Surrogate-model predictions

crystal; symmetry; case; theory; remark; result
diamond cubic Si; Fd-3m; Pt on Si's site next to interstitial vanadium (V, which isn't a vacancy); ML-hybrid DFT (HSE06); -; binding energy for Pt(Si)^- + vanadium(i)^0 → (Pt(Si)–vanadium(i))^- (positive means attraction) 1.54 eV
zinc blende SiC; -; oxygen–beryllium defect pair (O(C)–Be(Si)); ML-hybrid DFT (HSE06); shallow levels aren't counted; (+/0) thermodynamic transition level above the valence band edge 0.04 eV
monoclinic HfO2; P21/c, no. 14; tantalum–manganese defect pair (Ta(Hf)–Mn(Hf)); estimated hybrid DFT (HSE06); -; binding energy for Mn(Hf)^- + Ta(Hf)^+ → (Mn(Hf)–Ta(Hf))^0 (positive means attraction) 0.38 eV
h-BN; -; sodium–boron defect pair (Na(i)–B(N)); ML-estimated hybrid DFT (HSE06); -; binding energy for B(N)^0 + Na(i)^+ → (B(N)–Na(i))^+ (positive means attraction) 0.32 eV